crystal  space group  case  functional  remark  result
a-ZrO2-WO3 (molar ratio 56:44)  -  -  ML-r²SCAN  a learned potential made the glass  ε(0) 15.6
Sn  Fd-3m  dilute Al solute  ML-r²SCAN  -  solution energy relative to the elemental solute 0.39 eV
tetragonal BeZn3Sn4Sb8  I-42d, #122  V_{Sb} defect  ML-DD-RSH-CAM  further charges may be stable  E(0/-1) - E_VBM 0.16 eV
monolayer lead iodide in contact with gold(100)  -  -  ML-r²SCAN+rVV10  -  rigid work of separation 0.44 J/m²